formula  method  remark  effective work function [eV]
Hf3Y on top of amorphous ZrO2, with 4.5 O/nm² at the interface  ML-r²SCAN  a learned potential made the glass; this method failed a lab check  3.5
Cd3Fe on top of amorphous HfSiO4  ML-r²SCAN  a learned potential made the glass; this method failed a lab check  4.0
La3Au on amorphous Al2O3 with 2 O/nm² between them  ML-r²SCAN  a learned potential made the glass; this method failed a lab check  3.3
crystalline NbW on top of amorphous HfSiO4, with 7 O/nm² at the interface  ML-r²SCAN  a learned potential made the glass; this method failed a lab check  4.6
Co3Ga on top of amorphous HfO2  ML-r²SCAN  a learned potential made the glass; this method failed a lab check  4.2
crystalline AlMo on top of amorphous ZrO2, with 2 O/nm² at the interface  ML-r²SCAN  a learned potential made the glass; this method failed a lab check  3.8
MoCu on top of amorphous HfSiO4  ML-r²SCAN  a learned potential made the glass; this method failed a lab check  4.1
W3Ir on top of amorphous HfSiO4  ML-r²SCAN  a learned potential made the glass; this method failed a lab check  4.4
Sc3Bi on top of amorphous Al2O3, with 2 O/nm² at the interface  ML-r²SCAN  a learned potential made the glass; this method failed a lab check  3.4
largely disordered CaMo on amorphous HfO2  ML-r²SCAN  a learned potential made the glass; this method failed a lab check  3.3
RhW on top of amorphous HfSiO4  ML-r²SCAN  a learned potential made the glass; this method failed a lab check  4.5
crystalline Ru3Ti on top of amorphous HfO2  ML-r²SCAN  a learned potential made the glass; this method failed a lab check  4.3
Ni3V on amorphous Al2O3  ML-r²SCAN  a learned potential made the glass; this method failed a lab check  4.4
LuRe on amorphous ZrO2 with 2 O/nm² between them  ML-r²SCAN  a learned potential made the glass; this method failed a lab check  3.5
V on top of amorphous SiO2  ML-r²SCAN  a learned potential made the glass; this method failed a lab check  3.9
Cr3Sb on top of amorphous Al2O3  ML-r²SCAN  a learned potential made the glass; this method failed a lab check  4.3
crystalline Nb3W on top of amorphous Al2O3, with 7 O/nm² at the interface  ML-r²SCAN  a learned potential made the glass; this method failed a lab check  4.5
largely disordered Sc3V on top of amorphous Al2O3, with 2 O/nm² at the interface  ML-r²SCAN  a learned potential made the glass; this method failed a lab check  3.3
ScZr on top of amorphous HfO2  ML-r²SCAN  a learned potential made the glass; this method failed a lab check  3.4
largely disordered BeW on top of amorphous ZrO2, with 4.5 O/nm² at the interface  ML-r²SCAN  a learned potential made the glass; this method failed a lab check  4.1
crystalline Ag3Ti on amorphous HfO2  ML-r²SCAN  a learned potential made the glass; this method failed a lab check  3.9
MnOs on amorphous Al2O3 with 7 O/nm² between them  ML-r²SCAN  a learned potential made the glass; this method failed a lab check  5.5
crystalline Nb3TiC4 on top of amorphous Al2O3, with 4.5 O/nm² at the interface  ML-r²SCAN  a learned potential made the glass; this method failed a lab check  4.1
AuTi on amorphous HfO2  ML-r²SCAN  a learned potential made the glass; this method failed a lab check  3.7
IrTc on top of amorphous HfSiO4  ML-r²SCAN  a learned potential made the glass; this method failed a lab check  4.7
Ta3Fe on amorphous ZrO2  ML-r²SCAN  a learned potential made the glass; this method failed a lab check  3.9
largely disordered Sc3Os on top of amorphous ZrO2, with 7 O/nm² at the interface  ML-r²SCAN  a learned potential made the glass; this method failed a lab check  3.5
Nb3Hf on top of amorphous ZrO2, with 4.5 O/nm² at the interface  ML-r²SCAN  a learned potential made the glass; this method failed a lab check  3.8
crystalline Ti3PbN4 on top of amorphous HfO2  ML-r²SCAN  a learned potential made the glass; this method failed a lab check  3.9
HfLa on top of amorphous HfO2  ML-r²SCAN  a learned potential made the glass; this method failed a lab check  3.3
crystalline Ir3Ni on top of amorphous ZrO2, with 7 O/nm² at the interface  ML-r²SCAN  a learned potential made the glass; this method failed a lab check  5.8
Cu3Co on top of amorphous ZrO2  ML-r²SCAN  a learned potential made the glass; this method failed a lab check  4.1